Machine-learning estimates, not calculations

With ML-estimated r2SCAN+rVV10, we obtain for Fm-3m Al(111) on P3112 V6C5(0001) a separation work of 4.1 J m-2.
Calculations on P63/mmc TaS2(0001) on C2/m Pt3Si(11-1) with ML-estimated r2SCAN+rVV10 yield a separation work of 1.7 J m-2.
With ML-estimated r2SCAN+rVV10, we obtain for tetragonal Zr3Te(101) with a delafossite PtCoO2(01-12) overlayer a separation work of 3.2 J m-2.
Calculations on P21/c Co2Al9(101) on R-3m Ti5Al2C3(0001) with ML-estimated r2SCAN+rVV10 yield a separation work of 4.1 J m-2.
With ML-estimated r2SCAN+rVV10, we obtain for ε-GaSe(0001) with a bcc W(111) overlayer (remark: this method failed a lab check: work of separation) a separation work of 1.4 J m-2.
With ML-estimated r2SCAN+rVV10, we obtain for Pm-3n V3Sb(110) on P2/c MgWO4(010) (remark: this method failed a lab check: work of separation) a separation work of 2 J m-2.
With ML-estimated r2SCAN+rVV10, we obtain for 2H-AgAlO2(10-10) with an orthorhombic PtGeSe(100) overlayer a separation work of 1 J m-2.
With ML-estimated r2SCAN+rVV10, we obtain for hexagonal AlB2(10-12) with a rhombohedral Ti8C5(01-12) overlayer a separation work of 3.6 J m-2.
With ML-estimated r2SCAN+rVV10, we obtain for monoclinic ZnWO4(110) with a trigonal Nd2O2S(0001) overlayer a separation work of 1.2 J m-2.
Calculations on F-43m AlAs(110) on C2/m Gd3BiO3(100) with ML-estimated r2SCAN+rVV10 yield a separation work of 1.4 J m-2.
With ML-estimated r2SCAN+rVV10, we obtain for orthorhombic Ni2Ge(100) with a hexagonal Tc(0001) overlayer a separation work of 3.7 J m-2.
With ML-estimated r2SCAN+rVV10, we obtain for trigonal Ge2Sb2Te5(0001) with an orthorhombic Au2O3(110) overlayer a separation work of 1.8 J m-2.
Calculations on trigonal La2O2Se(0001) with a tetragonal PbTiO3(100) overlayer with ML-estimated r2SCAN+rVV10 yield a separation work of 1.7 J m-2.
Calculations on delafossite PtCoO2(0001) with a rhombohedral LiPb(11-20) overlayer with ML-estimated r2SCAN+rVV10 yield a separation work of 3.7 J m-2.
Calculations on cubic Li2Te(110) with a cubic BP(111)B overlayer with ML-estimated r2SCAN+rVV10 yield a separation work of 0.7 J m-2.
With ML-estimated r2SCAN+rVV10, we obtain for tetragonal TaMoN(001) with a cubic VN(100) overlayer a separation work of 1.5 J m-2.
Calculations on chalcopyrite AgAlTe2(101) with a hexagonal ZnO(10-10) overlayer with ML-estimated r2SCAN+rVV10 yield a separation work of 0.9 J m-2.
Calculations on orthorhombic LaAsTe(001) with an orthorhombic NiGe(001) overlayer with ML-estimated r2SCAN+rVV10 (remark: this method failed a lab check: work of separation) yield a separation work of 1.2 J m-2.
With ML-estimated r2SCAN+rVV10, we obtain for tetragonal BaTiO3(100) with a rock-salt GdSb(100) overlayer (remark: this method failed a lab check: work of separation) a separation work of 1.7 J m-2.
Calculations on Ag(001) deposited on TaSi2(10−11) with ML-estimated r2SCAN+rVV10 (remark: this method has passed no lab check, and failed one on pairs that react) yield an ideal work of separation (W_sep) of 2.3 J m-2.
Calculations on cubic TaN(100) with a cubic Ir3Ge7(100) overlayer with ML-estimated r2SCAN+rVV10 yield a separation work of 2.2 J m-2.
Calculations on hexagonal VB2(10-12) with a cubic YPt3(100) overlayer with ML-estimated r2SCAN+rVV10 yield a separation work of 4.9 J m-2.
Calculations on cubic RbAu(110) with a L21 Co2FeAl(100) overlayer with ML-estimated r2SCAN+rVV10 (remark: this method failed a lab check: work of separation) yield a separation work of 1.4 J m-2.
With ML-estimated r2SCAN+rVV10, we obtain for cubic SrN2O6(110) with a cubic TiW(110) [bcc (110)] overlayer (remark: this method failed a lab check: work of separation) a separation work of 3.2 J m-2.
With ML-estimated r2SCAN+rVV10, we obtain for hexagonal Hf(10-10) with a cubic CoSi2(111) overlayer a separation work of 4 J m-2.
Calculations on body-centered tetragonal In(110) with a hexagonal ZrNi3(10-10) overlayer with ML-estimated r2SCAN+rVV10 yield a separation work of 2.9 J m-2.
Calculations on P63/mmc Os(10-10) on Amm2 BaTiO3(100) with ML-estimated r2SCAN+rVV10 (remark: this method failed a lab check: work of separation) yield a separation work of 2.7 J m-2.
Calculations on fcc Pt(100) with a trigonal Zr5Te6(10-10) overlayer with ML-estimated r2SCAN+rVV10 yield a separation work of 3.5 J m-2.
Calculations on cubic Ta3Al2C(100) with a tetragonal ZrSiSe(001) overlayer with ML-estimated r2SCAN+rVV10 yield a separation work of 1.6 J m-2.
Calculations on Cu(111) deposited on BaF2(110) with ML-estimated r2SCAN+rVV10 (remark: this method failed a lab check: a work of adhesion's change between two substrates) yield an ideal work of separation (W_sep) of 0.4 J m-2.
Calculations on hexagonal NbB2(0001) with a tetragonal V3B2(110) overlayer with ML-estimated r2SCAN+rVV10 yield a separation work of 6.5 J m-2.
With ML-estimated r2SCAN+rVV10, we obtain for tetragonal MgH2(101) with a monoclinic ZrO2(11-1) overlayer a separation work of 1.3 J m-2.